Estimated by a model fitted to DFT

| formula | method | remark | work of separation [J/m²] |
|---|---|---|---|
| film of rock-salt InTe(100) on rutile IrO2(110) | ML-predicted r2SCAN+rVV10 | - | 1.9 |
| film of hexagonal Cd(0001) on cubic NiAl(111) | ML-predicted r2SCAN+rVV10 | - | 2.3 |
| film of orthorhombic Ag3Sn(100) on δ-ZnCl2(100) | ML-predicted r2SCAN+rVV10 | this method failed a lab check: work of separation | 0.6 |
| I4/mmm In(001) on Fm-3m Xe(100) | ML-predicted r2SCAN+rVV10 | this method failed a lab check: work of separation | 0.2 |
| film of cubic Mo3Si(110) on tetragonal MnAl(001) | ML-predicted r2SCAN+rVV10 | - | 4.9 |
| film of orthorhombic Pd2B(110) on rhombohedral RbTbS2(0001) | ML-predicted r2SCAN+rVV10 | this method failed a lab check: work of separation | 0.4 |
| Pt(001) on Co-ended CoSi(111) (FeSi structure) | ML-predicted r2SCAN+rVV10 | this method has passed no lab check, and failed one on pairs that react | 4.3 |
| film of cubic MgPd(110) on tetragonal FeNi(001) | ML-predicted r2SCAN+rVV10 | - | 2.8 |